In0.9375Al0.0625As0.875Sb0.125/In0.625Al0.125Ga0.25As0.6875Sb0.3125 on GaSb(001) by ML-HSE06 with spin–orbit coupling (remark: this method failed a lab check) => electron barrier from the first layer into the second 0.22 eV
orthorhombic LaYO3(100) covered by hexagonal Zn(0001) by ML-r2SCAN+rVV10 with HSE06 band edges (remark: this method failed a lab check) => electron barrier 2.69 eV
(110)-oriented monoclinic Dy2O6W surface (C2/c, No. 15) by ML-DFT (r2SCAN) => surface energy 1.02 J/m2
amorphous B63Si28Y9 oxide by ML-r2SCAN+rVV10 (remark: a learned potential made the glass) => density 2.35 g/cm³
monoclinic C4GaNSi4 (C2, No. 5) by ML-DFT (r2SCAN) => hole mass 0.83 m_e
two-layer ZnPSe3 slab by ML-r2SCAN+rVV10 (remark: this method failed a lab check) => work of separation 0.260 J/m²
BeNb on amorphous ZrO2 by ML-DFT (r2SCAN) (remark: a learned potential made the glass) => unrelaxed work of separation 3.36 J/m²
phase III KNO3(11-20)/tetragonal Sr2TiO4(001), fit 2 by ML-r2SCAN+rVV10 (remark: this method failed a lab check) => work of separation 0.38 J/m²
Ba3Pt2O9 (P1) by ML-DFT (r2SCAN) (remark: without LO-TO splitting) => highest zone-center phonon 727 cm-1
tetragonal Al2NbNi3 (P4/mmm, No. 123) by ML-DFT (r2SCAN) => plasma frequency 5.53 eV
Y2Ir3PtAg4 (P-4m2) by ML-DFT (r2SCAN) => formation energy -0.28 eV/atom
(Sc2O3)0.623(K2O)0.132(GeO2)0.246 glass by ML-r2SCAN+rVV10 (remark: a learned potential made the glass) => formation energy -3.28 eV/atom
orthorhombic CsS4SiY (P212121, No. 19), 300 K by ML-r2SCAN+rVV10 => isotopically pure lattice thermal conductivity 1.06 W/(m K)
(ZrO2)0.526(SiO2)0.443(B2O3)0.031 glass by ML-r2SCAN+rVV10 (remark: a learned potential made the glass) => formation energy -3.26 eV/atom
Mg2SnGeAs4 (Pmn21), (010) surface by an ML model of the study of adsorption in HSE06+D4 (starting from r2SCAN's structures) => adsorption energy of CO by HSE06+D4 -0.47 eV
tetragonal Ge3LaNi (I4mm, No. 107) by ML-DFT (r2SCAN) => shear modulus 53 GPa
diamond(111) contacted by VPd2 by ML-DFT (r2SCAN) => interface energy 3.40 J/m²
rhombohedral DySb2Sc (R-3m, No. 166), neutral antimony vacancy (VSb), in the antimony-rich limit by ML-DFT (r2SCAN) => formation energy 3.32 eV
Cu(Mn) alloy at 800 K by ML-DFT (r2SCAN) => free energy of segregation to grain boundaries -0.23 eV
PbBiO(VO4) (C2/m), (001) surface, from the bulk band edges by ML-DFT (r2SCAN) => ionization potential 6.81 eV
monoclinic ordered AgGaSe1.5Te0.5 (C2, No. 5) by ML-r2SCANh => predicted band gap 1.42 eV
P42/mnm RuO2(100) on F-43m AlAs(110) by ML-r2SCAN+rVV10 with HSE06 band edges (remark: this method failed a lab check) => electron barrier 1.26 eV
AlAs0.3125P0.6875/Hg0.0625Zn0.9375S0.5625Te0.4375 on a (110) Ge substrate by ML-HSE06 with spin–orbit coupling (remark: this method failed a lab check) => hole barrier from the first layer into the second -0.20 eV
apatite Ca5P3O12F(11-20)/rhombohedral InTe(0001) by ML-r2SCAN+rVV10 (remark: this method failed a lab check) => work of separation 0.27 J/m²